Estimated by a model fitted to DFT

estimated r²SCAN+rVV10 predicts that the cadmium oxide (100)/tetragonal barium titanate (110) interface has a work of separation of 1.1 J/m².
estimated r²SCAN+rVV10 predicts that the yttrium dihydride (111)/ThIr5 (0001) interface has a work of separation of 3.4 J/m².